Machine-learning estimates, not calculations

film of tetragonal NbP(103) on orthorhombic HfSi(001) by ML-r2SCAN+rVV10 -> work of separation 2.53 J/m²
film of cubic YIr2(111) on cubic CoSi2(110) by ML-r2SCAN+rVV10 -> work of separation 3.78 J/m²
film of tetragonal Cu2CdSiTe4(001) on cubic PbS(100) by ML-r2SCAN+rVV10 -> work of separation 0.54 J/m²
R-3 Pd20Te7(01-12) on P21/c NdS2(100) by ML-r2SCAN+rVV10 (remark: this method failed a lab check: work of separation) -> work of separation 1.23 J/m²
film of hexagonal NiAs(10-11) on orthorhombic V2MoO8(010) by ML-r2SCAN+rVV10 (remark: this method failed a lab check: work of separation) -> work of separation 1.36 J/m²
CuZn(110) on MoSi2(101) (molybdenum disilicide structure) by ML-r2SCAN+rVV10 (remark: this method has passed no lab check, and failed one on pairs that react) -> work of separation 2.96 J/m²
film of monoclinic TiO(201) on bct In(001) by ML-r2SCAN+rVV10 -> work of separation 1.63 J/m²
film of CsCl-type PrMg(110) on hexagonal AlB2(0001) by ML-r2SCAN+rVV10 -> work of separation 3.21 J/m²
film of B1 HoS(100) on cubic VFeSb(100) by ML-r2SCAN+rVV10 (remark: this method failed a lab check: work of separation) -> work of separation 1.75 J/m²
film of cubic YZn(100) on hexagonal BaAgSb(0001) by ML-r2SCAN+rVV10 (remark: this method failed a lab check: work of separation) -> work of separation 0.62 J/m²
film of cementite-type Cr3C(010) on body-centered cubic Li(110) by ML-r2SCAN+rVV10 -> work of separation 2.43 J/m²
film of hexagonal Ru(10-10) on cubic CoSi2(110) by ML-r2SCAN+rVV10 -> work of separation 4.68 J/m²